Formula & Functional & Remark & Unrelaxed W$_{sep}$ [J m-2] \\
\hline
crystalline GaRe on amorphous HfO2 with 4.5 O/nm² between them & ML-DFT (r2SCAN) & a learned potential made the glass & 2.28 \\
largely disordered N$_{3}$Ir on a ZrO$_{2}$ substrate, with 2 interfacial O atoms per nm² & ML-DFT (r2SCAN) & a learned potential made the glass & 2.80 \\
crystalline Tc on a ZrO$_{2}$ substrate & ML-DFT (r2SCAN) & a learned potential made the glass & 2.41 \\
ReTa on amorphous Al2O3 & ML-DFT (r2SCAN) & a learned potential made the glass & 2.97 \\
crystalline WZrN2 on amorphous HfO2 with 4.5 O/nm² between them & ML-DFT (r2SCAN) & a learned potential made the glass & 4.59 \\
Cd$_{3}$Pt on a HfO$_{2}$ substrate, with 7 interfacial O atoms per nm² & ML-DFT (r2SCAN) & a learned potential made the glass & 3.26 \\
Y$_{3}$Si on a ZrO$_{2}$ substrate & ML-DFT (r2SCAN) & a learned potential made the glass & 4.37 \\
crystalline Ti3Pt on amorphous Al2O3 & ML-DFT (r2SCAN) & a learned potential made the glass & 3.86 \\
RuV on an Al$_{2}$O$_{3}$ substrate, with 2 interfacial O atoms per nm² & ML-DFT (r2SCAN) & a learned potential made the glass & 2.35 \\
crystalline Zr$_{3}$TaC$_{4}$ on a HfO$_{2}$ substrate & ML-DFT (r2SCAN) & a learned potential made the glass & 1.77 \\
OsNb on amorphous ZrO2 & ML-DFT (r2SCAN) & a learned potential made the glass & 3.36 \\
Mo$_{3}$Pt on a SiO$_{2}$ substrate & ML-DFT (r2SCAN) & a learned potential made the glass & 1.34 \\
Hf$_{3}$Lu on an Al$_{2}$O$_{3}$ substrate, with 7 interfacial O atoms per nm² & ML-DFT (r2SCAN) & a learned potential made the glass & 2.78 \\
W3Mo on amorphous ZrO2 with 7 O/nm² between them & ML-DFT (r2SCAN) & a learned potential made the glass & 3.02 \\
largely disordered La on amorphous ZrO2 & ML-DFT (r2SCAN) & a learned potential made the glass & 4.24 \\
Zr$_{3}$Co on a SiO$_{2}$ substrate & ML-DFT (r2SCAN) & a learned potential made the glass & 2.78 \\
largely disordered NiHf on amorphous ZrO2 with 4.5 O/nm² between them & ML-DFT (r2SCAN) & a learned potential made the glass & 4.38 \\
Ti$_{3}$La on a HfO$_{2}$ substrate & ML-DFT (r2SCAN) & a learned potential made the glass & 3.23 \\
Ba3Ru on amorphous Al2O3 & ML-DFT (r2SCAN) & a learned potential made the glass & 2.15 \\
crystalline IrNb on an Al$_{2}$O$_{3}$ substrate & ML-DFT (r2SCAN) & a learned potential made the glass & 3.34 \\
Lu3V on amorphous SiO2 & ML-DFT (r2SCAN) & a learned potential made the glass & 3.49 \\
MgRu on a ZrO$_{2}$ substrate & ML-DFT (r2SCAN) & a learned potential made the glass & 2.26 \\
crystalline ZrAlN$_{2}$ on an Al$_{2}$O$_{3}$ substrate, with 7 interfacial O atoms per nm² & ML-DFT (r2SCAN) & a learned potential made the glass & 4.40 \\
crystalline Ta$_{3}$TiN$_{4}$ on a SiO$_{2}$ substrate & ML-DFT (r2SCAN) & a learned potential made the glass & 0.43 \\